Estimates for ideal, clean interfaces

{"formula": "hexagonal NbN(10-12)/RbTmS2(0001) stack", "xc": "surrogate r2SCAN+rVV10", "remark": "this method failed a lab check: work of separation", "separation work [J/m2]": 0.47}
{"formula": "rhombohedral GeTe(11-20)/SiC(100) [F-43m] stack", "xc": "surrogate r2SCAN+rVV10", "separation work [J/m2]": 3}
{"formula": "PdSi(101)/Ti6O(0001) stack", "xc": "surrogate r2SCAN+rVV10", "separation work [J/m2]": 3.98}
{"formula": "PtIn2(111)/YOF(0001) stack", "xc": "surrogate r2SCAN+rVV10", "remark": "this method failed a lab check: work of separation", "separation work [J/m2]": 0.35}
{"formula": "TiGa3(001)/SrBi2Ta2O9(100) stack", "xc": "surrogate r2SCAN+rVV10", "remark": "this method failed a lab check: work of separation", "separation work [J/m2]": 2.68}
{"formula": "Cu3Au(111) coating on MoO2(010) (tugarinovite structure)", "xc": "surrogate r2SCAN+rVV10", "remark": "this method has passed no lab check, and failed one on pairs that react", "ideal work of separation (W_sep) [J/m2]": 1.09}
{"formula": "tetragonal HfO2(001)/BiOF(001) stack", "xc": "surrogate r2SCAN+rVV10", "separation work [J/m2]": 1.33}
{"formula": "hexagonal Co(10-10)/Ag2O(110) stack", "xc": "surrogate r2SCAN+rVV10", "remark": "this method failed a lab check: work of separation", "separation work [J/m2]": 2.77}
{"formula": "α-W(110)/Pd7Se4(110) stack", "xc": "surrogate r2SCAN+rVV10", "separation work [J/m2]": 3.83}
{"formula": "I4/m Ti5Se4(100) on P-3m1 ThCu2P2(0001)", "xc": "surrogate r2SCAN+rVV10", "remark": "this method failed a lab check: work of separation", "separation work [J/m2]": 0.67}
{"formula": "LaMg3(100)/TiIr3(100) stack", "xc": "surrogate r2SCAN+rVV10", "separation work [J/m2]": 3.83}
{"formula": "LiTl(111)/RbO(013) stack", "xc": "surrogate r2SCAN+rVV10", "remark": "this method failed a lab check: work of separation", "separation work [J/m2]": 0.36}
{"formula": "Rh(111) coating on BeO(11−20) (wurtzite structure)", "xc": "surrogate r2SCAN+rVV10", "remark": "this method failed a lab check: a work of adhesion's change between two substrates", "ideal work of separation (W_sep) [J/m2]": 1.05}
{"formula": "YB6(110)/SrIn2P2(10-10) stack", "xc": "surrogate r2SCAN+rVV10", "remark": "this method failed a lab check: work of separation", "separation work [J/m2]": 1.11}
{"formula": "Pt(110)/Ag(100) stack", "xc": "surrogate r2SCAN+rVV10", "separation work [J/m2]": 2.91}
{"formula": "Y4C5(100)/YGa2(11-20) stack", "xc": "surrogate r2SCAN+rVV10", "separation work [J/m2]": 1.47}
{"formula": "As(0001)/Sc3InN(100) stack", "xc": "surrogate r2SCAN+rVV10", "separation work [J/m2]": 1.76}
{"formula": "TaO2(101)/Nb5B6(010) stack", "xc": "surrogate r2SCAN+rVV10", "separation work [J/m2]": 3.13}
{"formula": "Fd-3m LiZn(110) on Pnma LaYO3(100)", "xc": "surrogate r2SCAN+rVV10", "remark": "this method failed a lab check: work of separation", "separation work [J/m2]": 1.32}
{"formula": "Al(111) coating on ZnAl2O4(001) (spinel structure)", "xc": "surrogate r2SCAN+rVV10", "remark": "this method failed a lab check: a work of adhesion's change between two substrates", "ideal work of separation (W_sep) [J/m2]": 0.96}
{"formula": "Pd5B2(100)/Ho2O2Se(01-11) stack", "xc": "surrogate r2SCAN+rVV10", "remark": "this method failed a lab check: work of separation", "separation work [J/m2]": 1.28}
{"formula": "P63/mmc Ta2GaC(0001) on P21/m ZrTe3(10-1)", "xc": "surrogate r2SCAN+rVV10", "separation work [J/m2]": 2.76}
{"formula": "IrO2(110)/SrIn2O4(001) stack", "xc": "surrogate r2SCAN+rVV10", "remark": "this method failed a lab check: work of separation", "separation work [J/m2]": 1.34}
{"formula": "Li(110)/SrGa4(112) stack", "xc": "surrogate r2SCAN+rVV10", "separation work [J/m2]": 1.42}